Properties predicted by machine learning for possibly hypothetical materials:

## film of Ni3Al on a-Al2O3
ML-DFT-r2SCAN results
remark: a learned potential made the glass; this method failed a lab check
effective work function (EWF): 4.3 eV

## film of crystalline Rh3Ru on a-SiO2
ML-DFT-r2SCAN results
remark: a learned potential made the glass; this method failed a lab check
effective work function (EWF): 4.8 eV

## Fe3Ca on amorphous Al2O3
ML-DFT-r2SCAN results
remark: a learned potential made the glass; this method failed a lab check
effective work function (EWF): 3.3 eV

## film of Au3Lu on a-SiO2
ML-DFT-r2SCAN results
remark: a learned potential made the glass; this method failed a lab check
effective work function (EWF): 4.1 eV

## film of crystalline Ta3Hf on a-ZrO2
ML-DFT-r2SCAN results
remark: a learned potential made the glass; this method failed a lab check
effective work function (EWF): 3.6 eV

## film of PbTi on a-SiO2
ML-DFT-r2SCAN results
remark: a learned potential made the glass; this method failed a lab check
effective work function (EWF): 4.1 eV

## Re3Cr on amorphous Al2O3 with 4.5 O/nm² between them
ML-DFT-r2SCAN results
remark: a learned potential made the glass; this method failed a lab check
effective work function (EWF): 4.7 eV

## film of La3Ir on a-Al2O3
ML-DFT-r2SCAN results
remark: a learned potential made the glass; this method failed a lab check
effective work function (EWF): 3.4 eV

## film of Ta3Sc on a-ZrO2, with 2 interfacial O atoms per nm²
ML-DFT-r2SCAN results
remark: a learned potential made the glass; this method failed a lab check
effective work function (EWF): 3.7 eV

## film of crystalline Zr3NbN4 on a-HfSiO4
ML-DFT-r2SCAN results
remark: a learned potential made the glass; this method failed a lab check
effective work function (EWF): 3.7 eV

## film of Ti3Mg on a-HfO2
ML-DFT-r2SCAN results
remark: a learned potential made the glass; this method failed a lab check
effective work function (EWF): 3.4 eV

## La3Mo on amorphous ZrO2 with 7 O/nm² between them
ML-DFT-r2SCAN results
remark: a learned potential made the glass; this method failed a lab check
effective work function (EWF): 3.5 eV

## crystalline AlCo on amorphous ZrO2
ML-DFT-r2SCAN results
remark: a learned potential made the glass; this method failed a lab check
effective work function (EWF): 3.9 eV

## film of AuHf on a-ZrO2
ML-DFT-r2SCAN results
remark: a learned potential made the glass; this method failed a lab check
effective work function (EWF): 3.7 eV

## film of Ag3Hf on a-ZrO2
ML-DFT-r2SCAN results
remark: a learned potential made the glass; this method failed a lab check
effective work function (EWF): 3.8 eV

## film of crystalline Ti3Os on a-Al2O3, with 2 interfacial O atoms per nm²
ML-DFT-r2SCAN results
remark: a learned potential made the glass; this method failed a lab check
effective work function (EWF): 3.9 eV

## Tc3Pt on amorphous HfO2 with 7 O/nm² between them
ML-DFT-r2SCAN results
remark: a learned potential made the glass; this method failed a lab check
effective work function (EWF): 5.3 eV

## Y3Cr on amorphous SiO2
ML-DFT-r2SCAN results
remark: a learned potential made the glass; this method failed a lab check
effective work function (EWF): 3.2 eV

## film of IrMn on a-ZrO2
ML-DFT-r2SCAN results
remark: a learned potential made the glass; this method failed a lab check
effective work function (EWF): 4.5 eV

## crystalline Hf3TiN4 on amorphous HfO2 with 4.5 O/nm² between them
ML-DFT-r2SCAN results
remark: a learned potential made the glass; this method failed a lab check
effective work function (EWF): 4.1 eV

## film of AlZr on a-Al2O3, with 2 interfacial O atoms per nm²
ML-DFT-r2SCAN results
remark: a learned potential made the glass; this method failed a lab check
effective work function (EWF): 3.7 eV

## film of crystalline Tl3Hf on a-Al2O3
ML-DFT-r2SCAN results
remark: a learned potential made the glass; this method failed a lab check
effective work function (EWF): 3.7 eV

## film of Fe3W on a-ZrO2
ML-DFT-r2SCAN results
remark: a learned potential made the glass; this method failed a lab check
effective work function (EWF): 4.2 eV

## film of Cu3Ta on a-ZrO2
ML-DFT-r2SCAN results
remark: a learned potential made the glass; this method failed a lab check
effective work function (EWF): 4.0 eV